Values estimated by a neural network for known or invented materials (not calculations):

Calculations on F-43m ZnS(110) on Fm-3m ZrN(100) with ML-r²SCAN+rVV10 (remark: this method failed a lab check) yield a work of separation of 1.09 J m-2.
With ML-HSE, we obtain for trigonal ordered GdIn₀.₂₅Al₀.₇₅N₂ in No. 152 a predicted bandgap of 3.25 eV.
With ML-r²SCAN+rVV10, we obtain for cubic KMnF₃(110) on top of tetragonal AlGaAs₂(100) [zincblende (110)] (remark: this method failed a lab check) a work of separation of 1.25 J m-2.
Calculations on monoclinic Cs₂SnPuS₄ in No. 10 with ML-r²SCAN+rVV10 yield an effective mass of electrons of 8.9 m_e.
Calculations on the rhombohedral Au₃CuF₈ (10-11) surface in No. 166 with ML-r²SCAN yield a work function of 6.91 eV.
Calculations on Zn(Sr) in monoclinic Sr₉Cu₂Zn₄O₁₄ in No. 12 with ML-r²SCAN with HSE06 band edges (remark: further charges may be stable) yield a (0/-1) level relative to the valence band maximum of 3.43 eV.
With ML-r²SCAN with HSE06 band edges, we obtain for V on Ca's site in CaSc2TiO6 in R3 (remark: further charges may be stable) a (0/-1) level relative to the valence band maximum of 4.27 eV.
With ML-r²SCAN with hybrid band edges, we obtain for SiGe₃ with an a-Y₀.₆La₀.₄O₁.₅ overlayer (remark: a learned potential made the glass; this method failed a lab check) a ΔE_c (insulator relative to the semiconductor) of 2.34 eV.
Calculations on rhombohedral MnRh₄Sn₂ in No. 166 with ML-r²SCAN yield an ω_p of 3.81 eV.
With ML-HSE06 + spin-orbit coupling, we obtain for Al₀.₈₇₅Ga₀.₁₂₅P₀.₈₁₂₅Sb₀.₁₈₇₅/InGaAs (6.25% In) on a (001) GaAs substrate (remark: this method failed a lab check) a barrier height for holes going from the first layer to the second layer of -0.44 eV.
Calculations on the orthorhombic BaIn₂Te₂O₂ (1 3 0) surface in No. 66 with ML-r²SCAN+rVV10 yield an IP of 5.13 eV.
With ML-r²SCAN, we obtain for Vac(O)⁰ in monoclinic Ca₄Ta₄Mn₄V₃Sn₄O₂₅ in No. 15 (oxygen-rich environment) a defect formation enthalpy ΔH_f of 5.11 eV.
Calculations on monoclinic Ca₅MnP₄ in No. 8 with ML-r²SCAN+rVV10 yield a G-modulus of 24.7 GPa.
With ML-r²SCAN, we obtain for H-doped Al at 650 K a GB segregation free energy of -0.19 eV.
Calculations on C2/c V2Se9(110) on R-3m RbHoO2(10-14) with ML-r²SCAN+rVV10 with HSE06 band edges (remark: 4f levels left out) yield a barrier height for holes going from the film to the substrate of 0.76 eV.
Calculations on amorphous magnesium-selenium-sulfur (24 at.% Mg, 72 at.% Se and 4 at.% S) with ML-r²SCAN+rVV10 (remark: a learned potential made the glass) yield a modulus of elasticity in tension of 24.0 GPa.
Calculations on trigonal PdAg₂Ga₃ in No. 156 with ML-r²SCAN yield an ω_p of 6.63 eV.
Calculations on PbTiO₃/K₀.₅Na₀.₅TaO₃ on a (001) SrTiO₃ substrate with an ML model of a dielectric-dependent hybrid + spin-orbit coupling (remark: this method failed a lab check) yield a barrier height for holes going from the first layer to the second layer of 1.36 eV.
Calculations on amorphous Ga33Si12Sb4Se51 with an ML model of a learned potential yield a dens. of 4.36 g/cm^3.
With ML-r²SCAN+rVV10, we obtain for Cu(001) on polar orthorhombic hafnia-type ZrO₂(110) (remark: this method failed a lab check) a work of separation of 1.40 J m-2.
Calculations on amorphous gallium-silicon-tellurium (22 at.% Ga, 24 at.% Si and 54 at.% Te) with ML-r²SCAN+D3 (remark: a learned potential made the glass) yield a predicted bandgap without tail states of 1.35 eV.
With ML-r²SCAN+rVV10 with HSE06 band edges, we obtain for 1L PtS₂ on a CuZn(110) electrode (remark: this method failed a lab check) an n-type Schottky barrier of 1.01 eV.
With ML-r²SCAN, we obtain for orthorhombic Na₃Y₂Np₂Cl₁₆ in No. 25 an electronic dielectric permittivity ε_el (r2SCAN meta-GGA) of 3.17.
Calculations on tetragonal WCrSi₄ in No. 123 with ML-r²SCAN yield a predicted bandgap of 0.00 eV.
With ML-r²SCAN+rVV10, we obtain for HfIn2GeBi3 in Pm a predicted bandgap of 0.00 eV.
Calculations on Re(0001) on BaO-ended BaSnO3(001) (cubic perovskite structure) with ML-r²SCAN+rVV10 with HSE06 band edges yield an n-type Schottky barrier of -0.46 eV.
Calculations on β-Lu0.5In0.25Ga1.25O3/β-Al0.5Ga1.5O3 on β-Ga2O3(001) with an ML model of a dielectric-dependent hybrid + spin-orbit coupling (remark: this method failed a lab check) yield a barrier height for electrons going from the first layer to the second layer of 0.21 eV.
With ML-r²SCAN, we obtain for monoclinic Sc₂CoSn₂ in No. 12 a ΔH_f of -0.48 eV atom⁻¹.
With ML-r²SCAN+rVV10, we obtain for the (001) surface of NiGe2 in Cmcm a work function of 4.67 eV.
With ML-r²SCAN with HSE06 band edges, we obtain for Ni(Sb) in tetragonal SrMgSbF in No. 129 (remark: further charges may be stable) a (0/-1) level relative to the valence band maximum of 0.87 eV.
With ML-r²SCAN, we obtain for the Hf₃Si/a-SiO₂ interface (remark: a learned potential made the glass) an unrelaxed interfacial separation energy per unit area of 2.49 J m-2.
With ML-r²SCAN, we obtain for cubic Li₂InNi in No. 216 a predicted bandgap of 0.00 eV.